Surrogate-model predictions

Formula  Space group  System  Theory  Result
wurtzite GaN  P63mc  nearest-neighbour configuration of Sc on the Ga sublattice and a single Ti atom replacing Ga  estimated HSE06  charge-neutral pair binding energy 0.13 eV
4H-SiC  P63mc  interstitial Fe beside B in place of one C atom  ML-HSE06  fixed-charge binding energy (q = -1) 0.32 eV
monoclinic HfO2  -  I-on-O substitution and substitutional F on the O site side by side  ML-predicted HSE06  reaction energy gain for F_O(+1) + I_O(-1) → F_O–I_O(0) 0.94 eV
θ-Al2O3  C2/m  interstitial Na directly beside Na on the Al sublattice  estimated HSE06  binding energy for all-neutral constituents 6.38 eV
HfZrO4  Pc  nearest-neighbor pair of a H atom at an interstitial site and an In atom occupying a Hf site, an ordered alloy  ML-estimated HSE06  binding energy (positive if they attract) (In_Hf(-1) + H_i(-1) → In_Hf–H_i(-2)) 0.05 eV
monoclinic Ga2O3  -  In at a site normally held by Ga paired with a single La atom replacing Ga at nearest-neighbour distance  ML-predicted HSE06  binding energy of the neutral pair -0.01 eV
low quartz (SiO2)  -  B on Si's site next to Ca on Si's site  ML-estimated HSE06  pair binding energy for a Fermi level at the conduction band's bottom -1.44 eV
cubic GaAs  -  nearest-neighbor pair of a Li interstitial and S in place of one As atom  ML-HSE06  reaction energy gain for S_As(+1) + Li_i(+1) → S_As–Li_i(+2) -0.44 eV
tetragonal rutile SnO2  -  Na_Sn substitutional defect directly beside F at a site normally held by O  estimated HSE06  pair binding energy at total charge +1 1.15 eV
zircon (ZrSiO4)  -  Cu_Si-Mg_Si pair  ML-predicted HSE06  pair binding energy (Cu_Si(0) + Mg_Si(+1) → Cu_Si–Mg_Si(+1)) 0.98 eV
C  Fd-3m  Ti_C substitutional defect and Pt occupying one C site on neighbouring sites  ML-HSE06  neutral-state association energy 1.68 eV